Surrogate-model predictions

| Compound | Method | Ideal work of separation (W_sep) [J m-2] |
|---|---|---|
| P41212 TeO2(101) on Pnnm OsSb2(110) | ML-predicted r²SCAN+rVV10 | 0.5 |